Li₂CaSnZnTe₃Se [R3m] was studied in ML-HSEsol, where its estimated E_gap equals 1.5 eV.

Within ML-HSE06, Rh₃CuGa₄ [P1̄] is found to have an estimated E_gap of 0.0 eV.

Within ML-HSE06, Hg₃F₁₀ [C2] is found to have an estimated E_gap of 1.4 eV.

NaSr₄SmBi₂PdPt [P1] was studied in ML-HSE06 (remark: 4f levels left out), where its estimated E_gap equals 0.6 eV.

Within ML-evGW0, ThZr₂N₄ [Fd3̄m] is found to have an estimated E_gap of 2.0 eV.

Within ML-HSE06, Mg₁₁Cu₆Hg₂₂Pt₂₄S₁₂ [P1] is found to have an estimated E_gap of 0.0 eV.

Within ML-GW (G₀W₀@r²SCAN), Zn₄B₂S₆O₂₅ [P3̄] is found to have an estimated E_gap of 8.7 eV.

Within ML-HSE06, ZnMnS₂ [R3m] is found to have an estimated E_gap of 3.3 eV.